GaSb/In₀.₁₂₅Al₀.₈₇₅As on a (001) AlAs₀.₃₇₅Sb₀.₆₂₅ substrate; ML-HSE06 + SOC (remark: this method failed a lab check); valence band offset of the first layer with respect to the second layer 1.05 eV
GaAs₀.₆₂₅P₀.₃₇₅/AlAs on a (001) InP substrate; ML-HSE06 + SOC (remark: this method failed a lab check); valence band offset of the first layer with respect to the second layer 0.51 eV
In0.125Ga0.875As/In0.5Al0.125Ga0.375P on GaP(001); ML-HSE06 + SOC (remark: this method failed a lab check); valence band offset of the first layer with respect to the second layer 0.65 eV
Al₀.₈₁₂₅Ga₀.₁₈₇₅P/AlP on a (001) InP substrate; ML-HSE06 + SOC (remark: this method failed a lab check); valence band offset of the first layer with respect to the second layer 0.12 eV
In0.125Ga0.875As/GaAs0.3125P0.6875 on AlAs(001); ML-HSE06 + SOC (remark: this method failed a lab check); valence band offset of the first layer with respect to the second layer 0.21 eV
Si₀.₁₈₇₅Ge₀.₈₁₂₅/In₀.₆₈₇₅Ga₀.₃₁₂₅P on a (001) Al₀.₈₇₅Ga₀.₁₂₅As substrate; ML-HSE06 + SOC (remark: this method failed a lab check); valence band offset of the first layer with respect to the second layer 0.80 eV
InAs₀.₈₇₅Sb₀.₁₂₅/In₀.₂₅Al₀.₇₅Sb on a (001) In₀.₅Al₀.₅Sb substrate; ML-HSE06 + SOC (remark: this method failed a lab check); valence band offset of the first layer with respect to the second layer -0.01 eV
In₀.₈₁₂₅Ga₀.₁₈₇₅As/Al₀.₆₈₇₅Ga₀.₃₁₂₅As₀.₅Sb₀.₅ on a (001) GaAs substrate; ML-HSE06 + SOC (remark: this method failed a lab check); valence band offset of the first layer with respect to the second layer -0.07 eV
GaAs0.9375Sb0.0625/In0.1875Al0.5625Ga0.25As on GaAs(001); ML-HSE06 + SOC (remark: this method failed a lab check); valence band offset of the first layer with respect to the second layer 0.36 eV
AlN/In₀.₀₆₂₅Al₀.₃₇₅Ga₀.₅₆₂₅N on a (0001) GaN substrate; ML-HSE06 + SOC (remark: this method failed a lab check); valence band offset of the first layer with respect to the second layer -0.33 eV
In0.6875Al0.3125As0.875Sb0.125/Zn0.25Cd0.75Se on GaSb(001); ML-HSE06 + SOC (remark: this method failed a lab check); valence band offset of the first layer with respect to the second layer 0.81 eV
In₀.₂₅Ga₀.₇₅P/Ge₀.₈₇₅Sn₀.₁₂₅ on a (001) GaAs substrate; ML-HSE06 + SOC (remark: this method failed a lab check); valence band offset of the first layer with respect to the second layer -1.17 eV
Si₀.₅₃₁₂₅Ge₀.₄₀₆₂₅Sn₀.₀₆₂₅/Si₀.₉₀₆₂₅Ge₀.₀₉₃₇₅ on a (110) GaAs substrate; ML-HSE06 + SOC (remark: this method failed a lab check); valence band offset of the first layer with respect to the second layer 0.23 eV
CdSe0.625Te0.375/MgTe on GaSb(110); ML-HSE06 + SOC (remark: this method failed a lab check); valence band offset of the first layer with respect to the second layer 0.25 eV
In₀.₁₈₇₅Al₀.₁₂₅Ga₀.₆₈₇₅As/GaP₀.₅Sb₀.₅ on a (110) Ge substrate; ML-HSE06 + SOC (remark: this method failed a lab check); valence band offset of the first layer with respect to the second layer -0.36 eV
In₀.₈₁₂₅Al₀.₁₈₇₅As₀.₆₂₅P₀.₃₇₅/AlAs on a (110) GaSb substrate; ML-HSE06 + SOC (remark: this method failed a lab check); valence band offset of the first layer with respect to the second layer 0.08 eV
InAs/In₀.₈₇₅Ga₀.₁₂₅P on a (001) GaAs substrate; ML-HSE06 + SOC (remark: this method failed a lab check); valence band offset of the first layer with respect to the second layer 0.67 eV
GaAs/Al0.875Ga0.125Sb on InP(110); ML-HSE06 + SOC (remark: this method failed a lab check); valence band offset of the first layer with respect to the second layer -0.40 eV
In₀.₅Ga₀.₅As/Hg₀.₁₈₇₅Cd₀.₈₁₂₅S on a (001) Zn₀.₂₅Mg₀.₇₅S substrate; ML-HSE06 + SOC (remark: this method failed a lab check); valence band offset of the first layer with respect to the second layer 1.33 eV
Mg₀.₁₈₇₅Cd₀.₈₁₂₅Se/In₀.₈₁₂₅Ga₀.₁₈₇₅As₀.₆₂₅P₀.₃₇₅ on a (001) InP substrate; ML-HSE06 + SOC (remark: this method failed a lab check); valence band offset of the first layer with respect to the second layer -0.76 eV
AlSb/In₀.₀₆₂₅Al₀.₉₃₇₅Sb on a (001) Al₀.₀₆₂₅Ga₀.₉₃₇₅Sb substrate; ML-HSE06 + SOC (remark: this method failed a lab check); valence band offset of the first layer with respect to the second layer -0.06 eV
Cd₀.₉₃₇₅Mg₀.₀₆₂₅S/Al₀.₂₅Ga₀.₇₅P on a (001) GaAs substrate; ML-HSE06 + SOC (remark: this method failed a lab check); valence band offset of the first layer with respect to the second layer -1.00 eV
GaSb/In0.625Al0.1875Ga0.1875As0.4375Sb0.5625 on GaSb(110); ML-HSE06 + SOC (remark: this method failed a lab check); valence band offset of the first layer with respect to the second layer 0.25 eV
In₀.₆₈₇₅Al₀.₃₁₂₅P/In₀.₁₂₅Al₀.₈₇₅As on a (001) InP substrate; ML-HSE06 + SOC (remark: this method failed a lab check); valence band offset of the first layer with respect to the second layer -0.17 eV
In0.3125Al0.6875Sb/In0.625Ga0.375As0.1875Sb0.8125 on In0.3125Al0.6875Sb(001); ML-HSE06 + SOC (remark: this method failed a lab check); valence band offset of the first layer with respect to the second layer -0.24 eV
In0.5625Ga0.4375As/Cd0.125Mg0.875Se on In0.75Al0.25As(110); ML-HSE06 + SOC (remark: this method failed a lab check); valence band offset of the first layer with respect to the second layer 1.71 eV
Al₀.₄₃₇₅Ga₀.₅₆₂₅As/In₀.₃₁₂₅Al₀.₆₈₇₅As₀.₉₃₇₅P₀.₀₆₂₅ on a (001) GaAs substrate; ML-HSE06 + SOC (remark: this method failed a lab check); valence band offset of the first layer with respect to the second layer 0.03 eV
Hg0.6875Zn0.3125S0.6875Te0.3125/Cd0.75Mg0.25Se0.9375Te0.0625 on InP(110); ML-HSE06 + SOC (remark: this method failed a lab check); valence band offset of the first layer with respect to the second layer 0.43 eV
Al0.5Ga0.5P0.6875Sb0.3125/In0.875Ga0.125P on GaAs(001); ML-HSE06 + SOC (remark: this method failed a lab check); valence band offset of the first layer with respect to the second layer 0.33 eV
In₀.₃₇₅Ga₀.₆₂₅As/In₀.₂₅Al₀.₃₇₅Ga₀.₃₇₅As on a (001) In₀.₀₆₂₅Ga₀.₉₃₇₅As substrate; ML-HSE06 + SOC (remark: this method failed a lab check); valence band offset of the first layer with respect to the second layer 0.25 eV
GaAs₀.₆₈₇₅Sb₀.₃₁₂₅/In₀.₆₂₅Al₀.₃₇₅As on a (001) GaAs substrate; ML-HSE06 + SOC (remark: this method failed a lab check); valence band offset of the first layer with respect to the second layer 0.45 eV
AlAs₀.₄₃₇₅Sb₀.₅₆₂₅/InAs on a (001) AlAs₀.₄₃₇₅Sb₀.₅₆₂₅ substrate; ML-HSE06 + SOC (remark: this method failed a lab check); valence band offset of the first layer with respect to the second layer -0.09 eV